A fitted model's guesses (not first-principles results):

cubic BeIn5Pb8 intermetallic [F-43m]
functional: ML-r²SCAN
A^U: 1.4

tetragonal yttrium ruthenium palladium carbide (Y2RuPdC) [P4/mmm]
functional: ML-r²SCAN
A^U: 3

monoclinic scandium tin carbide (Sc2Sn2C3) [C2/m]
functional: ML-r²SCAN
A^U: 0.8

tetragonal Ca2Pd2Bi intermetallic [P4/mbm]
functional: ML-r²SCAN
A^U: 0.4

cubic La12Ni6Ga intermetallic [Im-3]
functional: ML-r²SCAN
A^U: 0.17

orthorhombic Sr6AgZn5 intermetallic [Cmmm]
functional: ML-r²SCAN
A^U: 0.12

orthorhombic PtBa5 intermetallic [Cmmm]
functional: ML-r²SCAN
A^U: 0.6

monoclinic terbium platinum gold boride (Tb2Pt2Au2B) [C2/m]
functional: ML-r²SCAN
A^U: 0.8